Machine-learning estimates for possibly hypothetical materials (not simulated directly).

1. orthorhombic Ag5Ge3 [Pbam], (041) face: ML-r2SCAN vacuum work function 4.5 eV